Estimates, from a fitted model

For each compound: ML-estimated static relative permittivity; ML-estimated Young's modulus E [GPa]; ML-estimated melting point [K]
SmHoO3, 21.6, 187, 2494
AgCu2Mn3O16Pr4, 17.5, 137, 1583
Ba2EuTaO6, 36.1, 174, 2526
Re2S13Sb4, 31.0, 52, 935
AlGaO6Te, 11.8, 317, 1605
Hf3O9SrZr, 21.0, 245, 2647
Fe2LuSe4, 17.1, 55, 1362
Na7Cr2Bi13H4O28, 23.9, 63, 1091
Ba2NiGe2O7, 9.0, 95, 1882
Ba2Mg0.93Zn0.07WO6, 18.5, 197, 2171
As2Ba4P4TiYb2, 21.0, 67, 1655
B2Ba2CaO14Zr4, 24.8, 168, 2081
SrHf0.67Ti0.33O3, 51, 248, 2625
INO3Sr, 7.0, 38.0, 920
Sr2NiGe2O7 (P-421m), 9.1, 98, 1840
CsGeO5Sb, 10.1, 111, 1540